Surrogate-model predictions

surrogate HSE06 predicts that the +2 state of Hf atom at an interstitial site in Ga2O3 in C2/m (β-phase) has a kinetic barrier to long-range diffusion of 1.53 eV.

ML-predicted HSE06 gives Fe_In–V_In pair carrying total charge -2 in In2O3 (bixbyite) a rate-limiting migration barrier of 2.1 eV.

surrogate HSE06 gives the nearest-neighbour configuration of a single B vacancy and As occupying one B site in cubic BAs an energy lowering upon pairing, As_B(+1) + v_B(-1) → As_B–v_B(0) of 1.93 eV.

surrogate HSE06 gives the nearest-neighbour configuration of P occupying one Te site and the Se-on-Te substitution in zinc-blende ZnTe an equilibrium binding energy at the valence band's top of 0.08 eV.

ML-predicted r2SCAN predicts that the interstitial Co atom with charge +3 in Si2N2O in Cmc21 (orthorhombic) has an energy barrier for diffusion (excluding formation) of 0.77 eV.

ML-estimated HSE06 gives a N atom occupying a B site next to Y in place of one B atom in bulk hexagonal BN (remark: shallow levels aren't counted) a CBM-referenced depth of ε(+2/+1) of 4.84 eV.

estimated HSE06 gives substitutional sulfur on the carbon sublattice next to tantalum in place of one carbon atom in 4H-SiC (remark: shallow levels aren't counted) a 0/-1 level relative to the VBM of 3.11 eV.

surrogate HSE06 predicts that Pt substituting for Si immediately neighbouring an interstitial Cu atom in silicon (remark: shallow levels aren't counted) has a transition level above valence band (+1/0) of 0.47 eV.

ML-HSE06 gives Ba on the Hf sublattice next to the Fe_Hf substitutional defect in monoclinic HfO2 a binding energy for E_F pinned at the conduction band's bottom of -0.45 eV.

estimated HSE06 gives C substituting for N paired with the Sr_Al substitutional defect at nearest-neighbour distance in wurtzite AlN (remark: shallow levels aren't counted) a +2/0 ionization level above the VBM of 1.13 eV.

ML-estimated HSE06 gives the Cl_S-Cu_i pair in tungstenite (WS2) in P63/mmc a pair binding energy for a Fermi level at the valence band's top of -0.42 eV.

ML-estimated HSE06 predicts that substitutional Cu on the Hf site with C at a site normally held by Hf as its nearest neighbour in hafnon (HfSiO4) (remark: shallow levels aren't counted) has a -1/-2 level below the conduction band minimum of 4.98 eV.

ML-estimated HSE06 gives one Ni atom in an interstitial position paired with the Au_Ge substitutional defect at nearest-neighbour distance in zinc-blende SiGe in F-43m (an ordered alloy) (remark: shallow levels aren't counted) a thermodynamic charge transition level (+1/0) from the valence band of 0.1 eV.

surrogate r2SCAN gives the +3 state of Sc_i in Hf0.5Zr0.5O2 in hafnia's polar orthorhombic form, with Hf and Zr in alternate (001) planes a hopping barrier for long-range diffusion of 2.23 eV.

estimated r2SCAN predicts that C atom at an interstitial site carrying total charge 0 in CdTe (zinc-blende) has a migration enthalpy of 0.72 eV.

ML-HSE06 predicts that Be at an interstitial site as a nearest neighbour of Si on the Ge sublattice in rutile GeO2 has a binding energy with pair and constituents neutral of 0.18 eV.

estimated HSE06 gives a single C interstitial directly beside Na at an interstitial site in θ-Al2O3 (remark: shallow levels aren't counted) a position of the +2/+1 level above the VBM of 2.51 eV.

surrogate r2SCAN gives Ge migration by the vacancy mechanism in ZnO in P63mc (wurtzite, on Zn's site, paired with a vacancy of Zn, charge 0) a migration barrier of 1.62 eV.

surrogate HSE06 predicts that substitutional Ge on the C site next to N at an interstitial site in diamond has a binding energy of the neutral pair of 0.1 eV.

estimated HSE06 predicts that Y replacing an Al atom beside substitutional N on the O sublattice in rhombohedral perovskite LaAlO3 has a binding energy evaluated at the valence band's top of 0.47 eV.

ML-estimated HSE06 predicts that C on Ga's site next to F on N's site in wurtzite GaN in P63mc has a binding energy, neutral complex from neutral partners of 2.12 eV.

surrogate r2SCAN predicts that the +1 state of Pt on interstitial sites in InGaAs2 (ordered zinc-blende) has a diffusion barrier of 0.44 eV.

ML-HSE06 gives W_i [+6] in InP in F-43m (zinc-blende) a migration barrier of 2.71 eV.

ML-estimated HSE06 gives migration of interstitial indium in ZrO2 in P42/nmc (tetragonal, charge +3) a migration barrier of 2.13 eV.